Calculated results with some random noise added

monoclinic HfO₂ (P2₁/c), defect pair of a fluorine substitutional on oxygen and a barium substitutional on hafnium; approximate HSE06 hybrid DFT (remark: the host may rearrange around Ba_Hf–F_O(+2); a lower state of Ba_Hf–F_O(+2) may be missing; the host may rearrange around Ba_Hf(+1); a lower state of Ba_Hf(+1) may be missing); binding energy (positive if they attract) (Ba_Hf(+1) + F_O(+1) → Ba_Hf–F_O(+2)): 1.14 eV
m-ZrO₂, defect pair of a hafnium substitutional on zirconium and an aluminum substitutional on zirconium; approximate HSE06 hybrid DFT; binding energy (positive if they attract) (between neutral defects): 0.08 eV
β-Ga₂O₃ (C2/m), defect pair of an oxygen interstitial and a sulfur substitutional on oxygen; approximate HSE06 hybrid DFT (remark: S_O–O_i(+4) can rearrange into a lower defect; S_O–O_i(+4) may not be converged; the host may rearrange around S_O–O_i(+4); S_O(+4) may not be converged; the host may rearrange around S_O(+4)); binding energy (positive if they attract) (S_O(+4) + O_i(0) → S_O–O_i(+4)): 1.16 eV